Predictions of a model fitted to DFT for materials that may not exist (not first-principles results)

V3Mo4PO16 (No. 67) was studied in ML-r2SCAN, where its estimated band-gap energy equals 0.00 eV.
Zr3MnC (P4/nmm) was studied in ML-r2SCAN, where its estimated band-gap energy equals 0.00 eV.
Within ML-r²SCAN+rVV10, La8As3ScS4 (No. 166) is found to have an estimated band-gap energy of 0.00 eV.
BaZn3O4 (No. 4) was studied in ML-r2SCAN, where its estimated band-gap energy equals 1.97 eV.